K2O7V2Zn (P-421m, #113)
functional: ML-r2SCAN meta-GGA
hole mass: 6.0 m0

Cd3Mg7S8Se2 (Cm, #8)
functional: ML-HSE06 with spin-orbit coupling where it matters, averaged at 300 K, over all directions
⟨mh*⟩ (HSE06): 1.27 m0

Cs4NaLiV2Te8 (P21/m)
functional: ML-r²SCAN+rVV10
hole mass: 1.56 m0

AgBaCoF6 (P312, #149)
functional: ML-r2SCAN meta-GGA
hole mass: 29.8 m0

AcFO3Se (P3m1, #156)
functional: ML-r2SCAN meta-GGA
hole mass: 2.30 m0

LiO6Sr2V (P63mc, #186)
functional: ML-r2SCAN meta-GGA
hole mass: 3.3 m0

La4SiCo3O12 (P-1)
functional: ML-r²SCAN+U
hole mass: 1.50 m0

Cl8Na2Sr3 (C2/m, #12)
functional: ML-r²SCAN+rVV10
hole mass: 5.8 m0

Na2NpPbSe4 (P2/m, #10)
functional: ML-r2SCAN meta-GGA
hole mass: 0.81 m0

K2TeBr2F4 (I4/m)
functional: ML-r²SCAN+rVV10
hole mass: 2.27 m0

AgZnInO3 (C2221), carriers: holes
functional: ML-HSE06 with spin-orbit coupling where it matters, averaged at 300 K, over all directions
⟨mh*⟩ (HSE06): 1.94 m0

Li2AgVO4 (Pmn21)
functional: an ML model of a calculation of effective masses (r²SCAN on HSE06's structure, without spin-orbit coupling)
mean hole effective mass mh*: 4.3 m0

AlO8V3 (P1, #1)
functional: ML-r²SCAN+U
hole mass: 6.0 m0

Cl5Nb3O2 (Pnnm, #58)
functional: ML-r2SCAN meta-GGA
hole mass: 5.0 m0

MgNiO4Zr (I-4, #82)
functional: ML-r²SCAN+U
hole mass: 4.1 m0

Ba2HfK2Te5 (C2/m, #12)
functional: ML-r²SCAN+rVV10
hole mass: 0.68 m0

Br2CdCl4H6Mn10N2 (C2/c, #15)
functional: ML-r²SCAN+rVV10
hole mass: 5.9 m0

BaMgSe4Sr2 (P2/m, #10)
functional: ML-r²SCAN+rVV10
hole mass: 0.91 m0

La3O14PrSn4 (R-3m, #166)
functional: ML-r2SCAN meta-GGA
hole mass: 2.00 m0

CsFrH10K8 (C2/m, #12)
functional: ML-r²SCAN+rVV10
hole mass: 2.18 m0

H8MnN10P12 (P-1, #2)
functional: ML-r²SCAN+rVV10
hole mass: 14.8 m0

CrI2 (Cmc21)
functional: ML-r²SCAN+U+rVV10
hole mass: 2.71 m0

AlMgO4Sc (Imma, #74)
functional: ML-r2SCAN meta-GGA
hole mass: 2.06 m0

Ag2Ba4KMg2O12 (P-1, #2)
functional: ML-r²SCAN+U
hole mass: 5.7 m0